Machine-learning estimates, not calculations

formula	space group	case	functional	result
polar orthorhombic HfO2	Pca21, No. 29	W-Ca pair (WHf–CaHf)	ML-predicted HSE06	association energy (Ca_Hf[-2] + W_Hf[+2] ⇌ (Ca_Hf-W_Hf)[0], positive means attraction) 0.98 eV
2H-MoS2	-	Se-As pair (SeS–AsMo)	ML-HSE06	association energy (neutral pair from neutral constituents, positive means attraction) 0.02 eV